Q: What does ML-r2SCAN+rVV10 give for Zn5Be7As8 (space group C2/m)?
A: The volume is 16.7 Å³/atom.

Task: estimate the ML-DFT (r2SCAN) result for La2PtSn4 (space group Amm2).
Answer: Debye temperature 228 K

Task: estimate the ML-DFT (r2SCAN) result for Hf3CuAl2 (space group P4/mmm).
Answer: resistivity times mean free path along worst axis 24.6 ×10⁻¹⁶ Ω m²

Task: estimate the ML-DFT (r2SCAN) result for Co2Mn2Pt3 (space group C2/m).
Answer: resistivity times mean free path along worst axis 21.4 ×10⁻¹⁶ Ω m²

Q: What does ML-DFT (r2SCAN) give for SnSiTe3 (space group P2_1/c) (T = 300 K)?
A: The lattice thermal diffusivity is 0.52 mm²/s.

Task: estimate the ML-DFT (r2SCAN) result for Sn3Y2Zn4 (space group C2/m).
Answer: reflectance (450 nm) 59.5 %

Task: estimate the ML-HSE06+D3 result for YBiOS2 (space group P4/nmm).
Answer: volume 19.8 Å³/atom

Task: estimate the ML-r2SCAN+rVV10 shifted to the HSE06 gap result for Rb2Li2YS4 (space group C2/m).
Answer: Abbe number 11.1